Surrogate-model predictions

* ordered zinc blende Si0.5Ge0.5, silver diffusing interstitially, neutral: estimated r²SCAN migration barrier 0.45 eV
* monoclinic ZrO2 in P21/c, W on Zr's site next to interstitial N: ML-predicted HSE06 (remark: shallow levels aren't counted) (-/2-) thermodynamic transition level above the valence band edge 4.22 eV
* α-calcium difluoride, sodium–zirconium defect pair (Na_{Ca}–Zr_{Ca}): ML-predicted HSE06 (remark: shallow levels aren't counted) (+/0) thermodynamic transition level above the valence band edge 7.11 eV
* alpha-aluminum(III) oxide in R-3c, indium–niobium defect pair (In_{Al}–Nb_{Al}): surrogate HSE06 (remark: shallow levels aren't counted) (+/0) thermodynamic transition level above the valence band edge 4.95 eV
* diamond cubic elemental silicon in Fd-3m, carbon–silicon defect pair (C_{i}–Si_{i}): estimated HSE06 (remark: shallow levels aren't counted) (+/0) thermodynamic transition level below the conduction band edge 0.57 eV
* alpha-quartz silicon(IV) oxide, hafnium–strontium defect pair (Hf_{Si}–Sr_{Si}): ML-estimated HSE06 binding energy of the complex (energy cost of separating the pair) for Fermi level in the middle of the gap 0.11 eV
* tetragonal germanium(IV) oxide, copper–beryllium defect pair (Cu_{Ge}–Be_{i}): ML-estimated HSE06 binding energy of the complex (energy cost of separating the pair) for (Cu_{Ge}–Be_{i})⁻ formed from Cu_{Ge}³⁻ + Be_{i}²⁺ 3.48 eV
* ceria (ceric oxide), calcium–calcium defect pair (Ca_{Ce}–Ca_{Ce}): ML-estimated HSE06 (remark: shallow levels aren't counted) (2-/4-) thermodynamic transition level above the valence band edge 1.48 eV
* cassiterite (tin(IV) oxide), silicon–manganese defect pair (Si_{Sn}–Mn_{i}): estimated HSE06 binding energy of the complex (energy cost of separating the pair) for neutral defects 0.8 eV
* monoclinic hafnium(IV) oxide, nitrogen–vacancy pair moving on the oxygen sublattice, +1 charge state: ML-predicted HSE06 migration barrier 2.31 eV
* alpha-germanium, oxygen–antimony defect pair (O_{Ge}–Sb_{Ge}): estimated HSE06 binding energy of the complex (energy cost of separating the pair) for (O_{Ge}–Sb_{Ge})⁻ formed from O_{Ge}²⁻ + Sb_{Ge}⁺ 1.35 eV
* cubic diindium trioxide, silicon–hydrogen defect pair (Si_{In}–H_{i}): ML-HSE06 binding energy of the complex (energy cost of separating the pair) for (Si_{In}–H_{i})²⁺ formed from Si_{In}⁺ + H_{i}⁺ 0.3 eV
* wurtzite beryllium monoxide in P6_3mc, boron–niobium defect pair (B_{Be}–Nb_{Be}): ML-HSE06 binding energy of the complex (energy cost of separating the pair) for (B_{Be}–Nb_{Be})²⁻ formed from B_{Be}⁻ + Nb_{Be}⁻ 1.83 eV
* zinc-blende GaP in F-43m, Be on Ga's site next to interstitial Co: ML-estimated HSE06 binding energy of the complex (energy cost of separating the pair) for (Be_{Ga}–Co_{i})⁻ formed from Be_{Ga}⁻ + Co_{i}⁰ 0.34 eV
* α-SnO in P4/nmm, Hf on Sn's site next to interstitial N: surrogate HSE06 binding energy of the complex (energy cost of separating the pair) for neutral defects 0.39 eV
* β-trisilicon tetranitride in P6_3/m, carbon in an interstitial position next to vanadium in an interstitial position: surrogate HSE06 binding energy of the complex (energy cost of separating the pair) for (C_{i}–vanadium_{i})³⁺ formed from C_{i}⁺ + vanadium_{i}²⁺ -0.64 eV
* CuAu-I ordered InGaAs2 in P-4m2, Ca on In's site next to interstitial Cu, an ordered alloy: ML-estimated HSE06 binding energy of the complex (energy cost of separating the pair) for (Ca_{In}–Cu_{i})⁰ formed from Ca_{In}⁻ + Cu_{i}⁺ 0.46 eV
* 4H-carborundum, tungsten–vacancy pair moving on the carbon sublattice, -1 charge state: ML-predicted HSE06 migration barrier 3.97 eV
* zinc blende ZnTe, sulfur–vacancy pair moving on the tellurium sublattice, neutral: ML-r²SCAN migration barrier 1.93 eV
* diamond (carbon), iron–nitrogen defect pair (Fe_{i}–N_{i}): ML-HSE06 binding energy of the complex (energy cost of separating the pair) for Fermi level at the conduction band minimum 1.8 eV
* 2H-MoS2 in P63/mmc, C on S's site next to interstitial Cl: surrogate HSE06 binding energy of the complex (energy cost of separating the pair) for (C_{S}–Cl_{i})⁻ formed from C_{S}⁻ + Cl_{i}⁰ 1.97 eV
* ZrSiO4 in I41/amd, Sb migration by the interstitial mechanism, zircon-type, charge +3: ML-r²SCAN migration barrier 1.5 eV
* wurtzite AlN in P63mc, Be on Al's site next to Lu on Al's site: surrogate HSE06 binding energy of the complex (energy cost of separating the pair) for (Be_{Al}–Lu_{Al})⁺ formed from Be_{Al}⁰ + Lu_{Al}⁺ 0.44 eV
* fcc metallic silver, tantalum–vacancy pair moving on the silver sublattice: surrogate r²SCAN migration barrier 0.64 eV
* wurtzite gallium mononitride, tantalum diffusing interstitially, +5 charge state: estimated HSE06 migration barrier 1.89 eV
* 2H-tungsten(IV) selenide, carbon–chlorine defect pair (C_{Se}–Cl_{i}): ML-HSE06 (remark: shallow levels aren't counted) (0/-) thermodynamic transition level above the valence band edge 0.66 eV
* zinc blende gallium monoarsenide in F-43m, silicon–titanium defect pair (Si_{As}–Ti_{Ga}): ML-HSE06 (remark: shallow levels aren't counted) (0/-) thermodynamic transition level above the valence band edge 1.15 eV
* indium gallium zinc oxide (InGaZnO4) in P2/m, arsenic–zinc defect pair (As_{Zn}–Zn_{i}), ordered alloy: estimated HSE06 binding energy of the complex (energy cost of separating the pair) for (As_{Zn}–Zn_{i})⁺ formed from As_{Zn}⁺ + Zn_{i}⁰ 0.7 eV
* anatase titanium(IV) oxide in I4_1/amd, hafnium–nitrogen defect pair (Hf_{Ti}–N_{O}): ML-estimated HSE06 binding energy of the complex (energy cost of separating the pair) for neutral defects -0.14 eV
* h-boron nitride in P6_3/mmc, indium–nitrogen defect pair (In_{B}–N_{B}): ML-estimated HSE06 binding energy of the complex (energy cost of separating the pair) for (In_{B}–N_{B})²⁻ formed from In_{B}⁻ + N_{B}⁻ 1.82 eV
* β-gallium sesquioxide in C2/m, barium–fluorine defect pair (Ba_{Ga}–F_{i}): surrogate HSE06 (remark: shallow levels aren't counted) (+/0) thermodynamic transition level above the valence band edge 0.84 eV
* ordered Hf0.5Zr0.5O2 in Pc, copper–gallium defect pair (Cu_{Zr}–Ga_{Hf}), ordered alloy: surrogate HSE06 (remark: shallow levels aren't counted) (+/0) thermodynamic transition level above the valence band edge 0.56 eV